Approximate values from a learned model.

[ML-r²SCAN] amorphous SiO₂/HfO₂ stack with an oxide layer whose cations are 75% neodymium and 25% scandium (remark: a learned potential made the glass; this method failed a lab check; the HfO2 is largely crystalline): threshold shift = -0.492 V
[ML-r²SCAN] a-SiO₂/TeO_x/a-HfO₂ (remark: a learned potential made the glass; this method failed a lab check; the HfO2 is largely crystalline): threshold shift = -0.913 V
[ML-r²SCAN] amorphous SiO₂/HfO₂ with a mixed-oxide dipole layer (50% Gd, 50% Ta, 10.9×10¹⁴ cations/cm²) (remark: a learned potential made the glass; this method failed a lab check; the HfO2 is largely crystalline): threshold shift = -0.209 V
[ML-r²SCAN] amorphous SiO2/HfO2 with an oxide layer of 75% Pa and 25% Ce (remark: a learned potential made the glass; this method failed a lab check; the HfO2 is largely crystalline): threshold shift = -0.371 V